Provenance: each value below was estimated by a machine-learned model emulating the named method, and none was calculated or measured. Some random noise has been added.

Going by ML-HSE06, the binding energy for the Ru_i defect adjacent to the Pd interstitial in ZnS (F-43m) (remark: all defects neutral) should be 1.2 eV.
For the pair stabilization energy (energy saved by combining two neutral defects into a neutral complex) of the nearest-neighbour configuration of an interstitial Na atom and Zn occupying one Zr site in monoclinic ZrO2, ML-HSE06 yields 5.34 eV.
In the ML-HSE06 description of the first-neighbour pair formed by an extra Li atom between lattice sites and substitutional Na on the Sn site in rutile SnO2, the pair binding strength (energy by which the neutral pair lies below its separate neutral constituents) is about 3.5 eV.
For Cr on the Ti sublattice directly beside the Ni_Ti substitutional defect in rutile TiO2, the pair binding energy (energy of the isolated neutral defects minus that of the neutral pair) expected from ML-HSE06 is about 0.8 eV.
Note on a defect pair in rutile TiO2 with interstitial O next to Al at an interstitial site (remark: all defects neutral): defect-pair binding energy with ML-HSE06 is 1.8 eV.
